LiAl4Sb4Br (Pmn21)
functional: ML-r²SCAN+rVV10 shifted to the HSE06 gap
direct absorption at 589 nm: 0.3 per μm

NbRu₂ (#194)
functional: ML-DFT (r2SCAN)
magnetisation: 0.038 T

CIrO₄ (#36)
functional: ML-DFT (r2SCAN)
hole mass (along c): 2.69 m_e

Ag₂Pt₂Te (#127)
functional: ML-DFT (r2SCAN)
states at Fermi level with spin-orbit coupling: 0.363 per eV per atom

RhAu₂Y₆ (#12)
functional: ML-DFT (r2SCAN)
states at the Fermi level: 0.76 per eV per atom

ZrFe₂P₄O₁₄ (#20)
functional: ML-HSE06, on the structure from r²SCAN+U, of the electrons alone, at long wavelengths
refractive index: 1.70

Sr₄P₂HBr (#166), at a temperature of 300 K
functional: ML-DFT (r2SCAN)
tunnelling percent of conductivity: 5.4

Ba2Zn2Yb (Cmmm)
functional: ML-DFT (r2SCAN)
absorption of a small sphere in water (700 to 1350 nm): 6.65 μm²/μm³

Sc2O3 (Ia-3), Co on Sc's site, in the growth that favours it most
functional: ML-r²SCAN with HSE06 band edges
remark: further charges may be stable
formation energy with Fermi level at valence band top (charge +2): -0.83 eV

Ag₂ZnGaTe₄ (#82)
functional: ML-DFT (r2SCAN)
reflectance (450 nm): 25.9 %

RuIrCuSi (F-43m)
functional: ML-DFT (r2SCAN)
interband ε2 (1 eV): 21.5

ordered Zn₀.₂₅Cd₀.₇₅Se₀.₂₅S₀.₇₅ (#15), (1 1 1̄) facet, from the bulk band edges
functional: ML-r²SCAN+rVV10
electron affinity: 4.65 eV

Pb₄GaO₃ (#139)
functional: ML-DFT (r2SCAN)
Debye temperature: 169 K

MgS/Cd₀.₈₁₂₅Zn₀.₁₈₇₅S heterostructure, (001) orientation, at the in-plane lattice constant of GaAs
functional: ML-HSE06 + SOC
predicted first layer's gap: 4.59 eV

RaGeTeO₆ (#188), at a temperature of 300 K
functional: ML-DFT (r2SCAN)
median free path (heat carriers): 34.8 nm

TiRh₃Al₂ (#12)
functional: ML-DFT (r2SCAN)
elastic constant (C33): 340 GPa

C14H14O2S2 (C2/c)
functional: ML-r²SCAN+rVV10
distance to the next conduction band: 0.01 eV

Sc₄Pb₂F₃ (#164)
functional: ML-r²SCAN+rVV10
transverse sound speed: 2.01 km/s

Rb₄UNp₃S₈ (#166)
functional: ML-r²SCAN+rVV10
mean sound speed: 2.43 km/s

KAu₉Al₂ (#141)
functional: ML-DFT (r2SCAN)
states at Fermi level: 0.303 per eV per atom

V₄CoNi (#123)
functional: ML-DFT (r2SCAN)
spin polarisation at Fermi level: 19 %

BaSnGe₃O₉ (#188)
functional: ML-hybrid DFT (HSE06)
predicted least direct gap with spin-orbit coupling: 5.05 eV

Tb2Pd2In (P4/mbm)
functional: ML-DFT (r2SCAN)
Debye temperature: 228 K

HfZr₂LaO (#123)
functional: ML-DFT (r2SCAN)
reflectance (450 nm): 57.7 %

BiCrWO₆ (#33)
functional: ML-r²SCAN+U
isochoric specific heat at 298 K: 0.316 J/(g K)

NaPrMo2O8 (C2/c)
functional: ML-DFT (r2SCAN)
hole Frohlich coupling: 5.9

Ag₆Ta₅Ir (#8)
functional: ML-DFT (r2SCAN)
predicted band gap with spin-orbit coupling: 0.00 eV

ordered Ta₀.₂Nb₀.₈Ir (#123)
functional: ML-DFT (r2SCAN)
states at the Fermi level: 0.75 per eV per atom

Sr4La3Ga (Pmm2)
functional: ML-DFT (r2SCAN)
sunlight absorbed by an opaque piece: 40.3 %

HfCo₂ (#141)
functional: ML-DFT (r2SCAN)
interband ε2 (1.25 eV): 31.8

CuBe₅Se₈ (#216)
functional: ML-DFT (r2SCAN)
rms Fermi velocity: 3.44 ×10⁵ m/s

Al₆Ga₂TeF₃ (#147)
functional: ML-DFT (r2SCAN)
permittivity at 633 nm (ε2): 22.1